Surrogate-model predictions

According to ML-HSE06, the Ag_C-Pd_C complex in carbon (space group Fd-3m) has a binding energy of the complex for neutral pair from neutral constituents (energy released on pairing) of 5.94 eV. At the estimated HSE06 level, the V_C-Cr_i complex in 4H-silicon carbide shows a binding energy of the complex for (V_C–Cr_i)^{•••} from V_C^{••} + Cr_i^{•} (energy released on pairing) of 0.62 eV. At the surrogate HSE06 level, the As_Ga-Na_i complex in gallium(III) arsenide (remark: shallow levels aren't counted) shows a (2+/+) level's depth below the conduction band minimum of 1.09 eV. According to ML-HSE06, the sulfur–vacancy pair moving on the nitrogen sublattice in aluminum nitride (q=-2) has a migration barrier of 5.09 eV. At the ML-HSE06 level, the Hf_In-Ni_i complex in bixbyite indium sesquioxide shows a binding energy of the complex for (Hf_In–Ni_i)^{••} from Hf_In^{•} + Ni_i^{•} (energy released on pairing) of -0.47 eV. According to estimated HSE06, the As_Hf-Cd_Hf complex in m-hafnium dioxide has a binding energy of the complex for (As_Hf–Cd_Hf)′′′ from As_Hf′ + Cd_Hf′′ (energy released on pairing) of -0.06 eV. According to surrogate HSE06, the K_Zr-C_i complex in baddeleyite (zirconium oxide) has a binding energy of the complex for (K_Zr–C_i)′′′′ from K_Zr′′′ + C_i′ (energy released on pairing) of -0.01 eV. According to surrogate r²SCAN, migration of the nitrogen interstitial in gallium(III) phosphide (q=-2) has a migration barrier of 1.29 eV. At the ML-estimated HSE06 level, In on Mo's site next to Sc on Mo's site in 2H-MoS2 (space group P63/mmc) shows a binding energy of the complex for (In_Mo–Sc_Mo)′′ from In_Mo′ + Sc_Mo′ (energy released on pairing) of -0.32 eV. At the estimated HSE06 level, the Al_In-Nb_In complex in indium(III) phosphide shows a binding energy of the complex for (Al_In–Nb_In)^{•} from Al_In^{×} + Nb_In^{•} (energy released on pairing) of -0.02 eV. According to ML-HSE06, the Be_La-Fe_i complex in hexagonal lanthanum(III) oxide (space group P-3m1) has a binding energy of the complex for Fermi level at the conduction band minimum (energy released on pairing) of 0.98 eV. At the surrogate r²SCAN level, migration of the molybdenum interstitial in wurtzite beryllia (q=0) shows a migration barrier of 1.73 eV.